Estimated by a model fitted to DFT

At the ML-estimated HSE06 level, oxygen substituting for carbon beside beryllium at a carbon site in 4H-SiC shows a binding energy of the pair in charge state +1 of 1.55 eV.

At the surrogate HSE06 level, interstitial Li next to interstitial N in monoclinic HfO2 shows a binding energy associated with Li_i(+1) + N_i(-1) → Li_i–N_i(0) of 0.64 eV.

At the surrogate HSE06 level, the Fe_Al substitutional defect adjacent to Lu on the Al sublattice in 2H-AlN shows a binding energy of the +1 complex of 0.19 eV.